Surrogate-model predictions

anatase TiO2 (space group I41/amd), Zr on Ti's site next to interstitial Co / estimated HSE06 hybrid DFT / binding energy of the complex (energy cost of separating the pair) for neutral defects: -0.06 eV
baddeleyite-type HfO2, Ba_{Hf}-Na_{Hf} complex / ML-HSE06 hybrid DFT / binding energy of the complex (energy cost of separating the pair) for (Ba_{Hf}–Na_{Hf})⁻³ from Ba_{Hf}⁻² + Na_{Hf}⁻¹: 1.32 eV
InGaZnO4 (space group P2/m), B on Zn's site next to Zn on O's site, an ordered alloy / ML-predicted HSE06 hybrid DFT (remark: shallow levels aren't counted) / (+1/0) charge transition level above the VBM: 2.28 eV
quartz (SiO2) (space group P3_221), Al_{Si}-V_{Si} complex / surrogate HSE06 hybrid DFT / binding energy of the complex (energy cost of separating the pair) for (Al_{Si}–V_{Si})⁺¹ from Al_{Si}⁺¹ + V_{Si}⁰: 2.44 eV
2H-MoS2, Ca_{Mo}-Na_{i} complex / ML-HSE06 hybrid DFT / binding energy of the complex (energy cost of separating the pair) for (Ca_{Mo}–Na_{i})⁻¹ from Ca_{Mo}⁻² + Na_{i}⁺¹: 0.91 eV
zinc-blende GaAs, F_{As}-P_{Ga} complex / estimated HSE06 hybrid DFT / binding energy of the complex (energy cost of separating the pair) for neutral defects: 1.92 eV
α-quartz GeO2, Mo interstitial migration, charge state +2 / ML-predicted HSE06 hybrid DFT / migration barrier: 1.11 eV
zinc-blende GaSb, Sr_{Ga}-Zn_{Ga} complex / ML-estimated HSE06 hybrid DFT (remark: shallow levels aren't counted) / (0/-1) charge transition level above the VBM: 0.07 eV